Surrogate-model predictions

When the ZrS3(001)/Zn2SnO4(010) [spinel (110)] interface is calculated with ML-predicted r²SCAN+rVV10, the work of separation per unit area is 0.4 J/m^2. We ran ML-predicted r²SCAN+rVV10 on the Sb2Te(0001)/Sn2S3(001) interface (remark: this method failed a lab check: work of separation) and found that its work of separation per unit area is 0.26 J/m^2. We ran ML-predicted r²SCAN+rVV10 on the SrAgP(10-10)/BaTe3(101) interface and found that its work of separation per unit area is 0.87 J/m^2. When the TaAs(103)/Pd7Se4(010) interface is calculated with ML-predicted r²SCAN+rVV10, the work of separation per unit area is 2.08 J/m^2.